Learned estimates of DFT results for known or invented materials.

ML-r2SCAN meta-GGA predicts that intermetallic PdCuAl3 (No. 156) has an elastic shear modulus of 79 GPa. ML-r2SCAN meta-GGA gives intermetallic YThZn17 (No. 123) an elastic shear modulus of 60 GPa. ML-r2SCAN meta-GGA predicts that the calcium ruthenium rhodium silicide Ca2RuRhSi2 (No. 8) has an elastic shear modulus of 46.9 GPa. ML-r2SCAN meta-GGA predicts that intermetallic Co8Sn (No. 148) has an elastic shear modulus of 76 GPa. ML-r2SCAN+rVV10 predicts that C7H6ClN3O (No. 2) has an elastic shear modulus of 6.0 GPa. ML-r2SCAN meta-GGA predicts that the yttrium scandium vanadium oxide Y7ScV8O32 (No. 82) has an elastic shear modulus of 59 GPa. ML-DFT (PBEsol) predicts that Al3Si8Ni8Pd (C2/c) has an elastic shear modulus of 78 GPa. ML-r2SCAN meta-GGA predicts that intermetallic Pd4Cu7Au (No. 164) has an elastic shear modulus of 54 GPa. ML-r2SCAN meta-GGA predicts that Mg6 Si5 Sr1 (No. 71) has an elastic shear modulus of 33.8 GPa. ML-r2SCAN meta-GGA gives Ru2HfAl3 (P4/mmm) an elastic shear modulus of 103 GPa. ML-r2SCAN meta-GGA predicts that Cu9 Mo1 Sb2 (No. 107) has an elastic shear modulus of 45.1 GPa. ML-r2SCAN meta-GGA predicts that As2 S1 Si12 Ti9 (No. 59) has an elastic shear modulus of 109 GPa.